Estimated by a model fitted to DFT

cubic ScPd3(100) deposited on hexagonal hafnium(0001) by ML-estimated r²SCAN+rVV10 -> W_sep 4.89 J m⁻²
R-3m RbNdS2(10-14) on F-43m ErNiSb(110) by ML-estimated r²SCAN+rVV10 -> W_sep 0.77 J m⁻²
hexagonal Zr5Ge3(10-10) deposited on orthorhombic indium phosphate (001) by ML-estimated r²SCAN+rVV10 (remark: this method failed a lab check: work of separation) -> W_sep 3.15 J m⁻²
I4/mmm SrGa4(112) on Fm-3m Ni(111) by ML-estimated r²SCAN+rVV10 -> W_sep 2.88 J m⁻²
Cmcm CaAg(001) on Fd-3m Ge(111) by ML-estimated r²SCAN+rVV10 (remark: this method failed a lab check: work of separation) -> W_sep 1.99 J m⁻²
Cu3Au(111) on TiO2(101) (rutile structure) by ML-estimated r²SCAN+rVV10 (remark: this method failed a lab check: a work of adhesion's change between two substrates) -> W_sep 1.18 J m⁻²
Fd-3m Bi2Ru2O7(100) on Pm-3m TmIn3(100) by ML-estimated r²SCAN+rVV10 -> W_sep 3.41 J m⁻²
monoclinic tantalum ditelluride (20-1) deposited on cubic Ba3SnO(111) by ML-estimated r²SCAN+rVV10 -> W_sep 1.46 J m⁻²
Pnma YAlO3(100) on Cmcm Gd3NbO7(100) by ML-estimated r²SCAN+rVV10 -> W_sep 2.02 J m⁻²
hexagonal tungsten mononitride (10-10) deposited on cubic TiRu(100) by ML-estimated r²SCAN+rVV10 -> W_sep 4.32 J m⁻²
trigonal gallium arsenate (0001) deposited on rhombohedral molybdenum disulfide (0001) by ML-estimated r²SCAN+rVV10 -> W_sep 0.38 J m⁻²
fcc copper(111) deposited on tetragonal titanium trialuminide (001) by ML-estimated r²SCAN+rVV10 -> W_sep 3.48 J m⁻²
orthorhombic barium germanate (001) deposited on rhombohedral La4Ti3O12(01-12) by ML-estimated r²SCAN+rVV10 -> W_sep 1.15 J m⁻²
P-3m1 Mg3Sb2(0001) on Fm-3m NaF(100) by ML-estimated r²SCAN+rVV10 -> W_sep 0.58 J m⁻²
orthorhombic MgTe2O5(010) deposited on trigonal SrZn2P2(0001) by ML-estimated r²SCAN+rVV10 -> W_sep 0.68 J m⁻²
P-3m1 ZrTe2(0001) on Pm-3m TiIr3(111) by ML-estimated r²SCAN+rVV10 -> W_sep 1.44 J m⁻²